Rough figures, taken from calculations and perturbed at random.

System: the S-decorated Σ3(112) GB in Ir (interstitial position 1); functional: approximate r²SCAN (VASP, on a learned potential's structure, coarse mesh); E$_{seg}$ per defect: -1.10 eV.
We report the approximate r²SCAN (-1/+1) CTL above the VBM for P vacancy in zinc-blende GaP (F-43m) (remark: v_P can rearrange into a lower defect) as 1.59 eV.
Note on substitutional Sn on Ge or Si sites at the Si$_{0.5}$Ge$_{0.5}$/Si(001) interface (1.69×10¹⁴ per cm²) (remark: the alloy is an ordered stand-in): partition energy in Si$_{0.5}$Ge$_{0.5}$ relative to Si with approximate r²SCAN is about -0.03 eV.
For reference, the approximate HSE06 pairing energy (energy cost of separating the pair) for neutral pair from neutral constituents for a hydrogen interstitial next to a zirconium substitutional on silicon in alpha-quartz SiO$_2$ (P3$_2$21, #154) is about 0.26 eV.
